# Machine-learning estimates for possibly hypothetical materials

## LiAl2AsS2 (I-4m2), C on As's site
an ML model of the study of a defect (r2SCAN+rVV10, against HSE06's band edges) results
remark: further charges may be stable
defect formation energy for a midgap Fermi level, minimized over the allowed atomic chemical potentials: 1.28 eV

## ordered ZnSiAs0.5P1.5 (C2, no. 5), vacant P site, in the growth limit that most favours this defect
ML-r2SCAN with HSE06 band edges results
remark: further charges may be stable
formation energy for EF in the middle of the band gap: 2.49 eV

## BaYAgSe3 (Cmcm), Sb on Se's site, in the growth that favours it most
ML-r2SCAN+rVV10 with HSE06 band edges results
remark: further charges may be stable
formation energy for EF in the middle of the band gap: 1.77 eV

## BaThS3 (Pnma), Ba on Th's site, in the growth that favours it most
ML-r2SCAN+rVV10 with HSE06 band edges results
remark: further charges may be stable
formation energy for EF in the middle of the band gap: 1.44 eV

## Cd3SeS2 (Fdd2, no. 43), N-on-S substitution, in the growth limit that most favours this defect
ML-r2SCAN+rVV10 with HSE06 band edges results
remark: further charges may be stable
formation energy for EF in the middle of the band gap: 2.96 eV

## Ga5Y3O12 (Ia-3d, no. 230), H interstitial
an ML model of the study of a defect (r2SCAN, against HSE06's band edges) results
remark: further charges may be stable
defect formation energy for a midgap Fermi level, minimized over the allowed atomic chemical potentials: 0.61 eV

## ordered In0.125Al0.875As (F-43m, no. 216), Li interstitial
an ML model of the study of a defect (r2SCAN, against HSE06's band edges) results
remark: further charges may be stable
defect formation energy for a midgap Fermi level, minimized over the allowed atomic chemical potentials: 0.32 eV

## In3GaO6 (R-3), interstitial Cu
an ML model of the study of a defect (r2SCAN, against HSE06's band edges) results
remark: further charges may be stable
defect formation energy for a midgap Fermi level, minimized over the allowed atomic chemical potentials: 1.12 eV

## TiHfZnO5 (Pmma, no. 51), F-on-O substitution
an ML model of the study of a defect (r2SCAN, against HSE06's band edges) results
remark: further charges may be stable
defect formation energy for a midgap Fermi level, minimized over the allowed atomic chemical potentials: -0.88 eV

## AlInBaSe4 (P4/nbm, no. 125), In antisite on the Al site, in the growth limit that most favours this defect
ML-r2SCAN+rVV10 with HSE06 band edges results
remark: further charges may be stable
formation energy for EF in the middle of the band gap: 0.04 eV

## P2Se2O9 (Cc, no. 9), vacant Se site, in the growth limit that most favours this defect
ML-r2SCAN with HSE06 band edges results
remark: further charges may be stable
formation energy for EF in the middle of the band gap: 2.89 eV

## TiPt3Na4O8 (C2/m, no. 12), Cl-on-O substitution, in the growth limit that most favours this defect
ML-r2SCAN with HSE06 band edges results
remark: further charges may be stable
formation energy for EF in the middle of the band gap: 2.73 eV

## Cd2SnSiP4 (I-4), Nb on Sn's site
an ML model of the study of a defect (r2SCAN, against HSE06's band edges) results
remark: further charges may be stable
defect formation energy for a midgap Fermi level, minimized over the allowed atomic chemical potentials: 2.07 eV

## Ba3(PO4)2 (R-3m), I on O's site
an ML model of the study of a defect (r2SCAN, against HSE06's band edges) results
remark: further charges may be stable
defect formation energy for a midgap Fermi level, minimized over the allowed atomic chemical potentials: 3.71 eV

## Bi2O3 (P-42_1c, no. 114), Sn-on-Bi substitution, in the growth limit that most favours this defect
ML-r2SCAN with HSE06 band edges results
remark: further charges may be stable
formation energy for EF in the middle of the band gap: 1.04 eV

## ZrCs2Te3 (P2_1/c, no. 14), vacant Te site, in the growth limit that most favours this defect
ML-r2SCAN with HSE06 band edges results
remark: further charges may be stable
formation energy for EF in the middle of the band gap: 0.48 eV

## NaTlSb2Se4 (P1), interstitial Sb, in the growth that favours it most
ML-r2SCAN with HSE06 band edges results
remark: further charges may be stable
formation energy for EF in the middle of the band gap: 1.39 eV

## BaSn(PO4)2 (C2/m), La on Ba's site, in the growth that favours it most
ML-r2SCAN with HSE06 band edges results
remark: further charges may be stable
formation energy for EF in the middle of the band gap: 0.36 eV

## CdHf2CaC4O12 (P-1, no. 2), H interstitial, in the growth limit that most favours this defect
ML-r2SCAN with HSE06 band edges results
remark: further charges may be stable
formation energy for EF in the middle of the band gap: 1.28 eV

## ordered Mg0.75Hg0.25S (P-43m, no. 215), Li interstitial
an ML model of the study of a defect (r2SCAN, against HSE06's band edges, with one trapped carrier's self-interaction removed) results
remark: further charges may be stable
defect formation energy for a midgap Fermi level, minimized over the allowed atomic chemical potentials: 0.19 eV

## TiIn20Au3Se32 (Fmm2, no. 42), N-on-Se substitution, in the growth limit that most favours this defect
ML-r2SCAN+rVV10 with HSE06 band edges results
remark: further charges may be stable
formation energy for EF in the middle of the band gap: 2.83 eV

## Na2Si3P3 (C2/m, no. 12), O-on-P substitution, in the growth limit that most favours this defect
ML-r2SCAN with HSE06 band edges results
remark: further charges may be stable
formation energy for EF in the middle of the band gap: 1.90 eV

## monoclinic double perovskite NbInSr2O6, Ni-on-Nb substitution, in the growth limit that most favours this defect
ML-r2SCAN with HSE06 band edges results
remark: further charges may be stable
formation energy for EF in the middle of the band gap: 0.14 eV

## orthorhombic Mo3Al2O12, Nb-on-Mo substitution, in the growth limit that most favours this defect
ML-r2SCAN with HSE06 band edges results
remark: further charges may be stable
formation energy for EF in the middle of the band gap: 2.24 eV

## CrCuS2 (P3m1, no. 156), Cu antisite on the Cr site, in the growth limit that most favours this defect
ML-r2SCAN+rVV10 with HSE06 band edges results
remark: further charges may be stable
formation energy for EF in the middle of the band gap: 0.66 eV

## VInO4 (Cmcm, no. 63), Al-on-vanadium substitution, in the growth limit that most favours this defect
ML-r2SCAN with HSE06 band edges results
remark: further charges may be stable
formation energy for EF in the middle of the band gap: 2.63 eV

## Be2MgTe2Se (Cmc2_1, no. 36), vacant Se site, in the growth limit that most favours this defect
ML-r2SCAN+rVV10 with HSE06 band edges results
remark: further charges may be stable
formation energy for EF in the middle of the band gap: 2.57 eV

## Al10Sc12Tb2Ba9O45 (P-1, no. 2), Sc antisite on the Al site, in the growth limit that most favours this defect
ML-r2SCAN with HSE06 band edges results
remark: further charges may be stable
formation energy for EF in the middle of the band gap: 0.64 eV

## C6H4BrNO (P2_1/c, no. 14), Co interstitial, in the growth limit that most favours this defect
ML-r2SCAN with HSE06 band edges results
remark: further charges may be stable
formation energy for EF in the middle of the band gap: 2.68 eV

## MoNiO4 (C2/m, no. 12), native Mo interstitial, in the growth limit that most favours this defect
ML-r2SCAN with HSE06 band edges results
remark: further charges may be stable
formation energy for EF in the middle of the band gap: 3.19 eV

## PdSiSe3 (C2/m), Si on Se's site, in the growth that favours it most
ML-r2SCAN+rVV10 with HSE06 band edges results
remark: further charges may be stable
formation energy for EF in the middle of the band gap: 2.81 eV

## FeP4 (C2/c), interstitial H
an ML model of the study of a defect (r2SCAN, against HSE06's band edges) results
remark: further charges may be stable
defect formation energy for a midgap Fermi level, minimized over the allowed atomic chemical potentials: 1.57 eV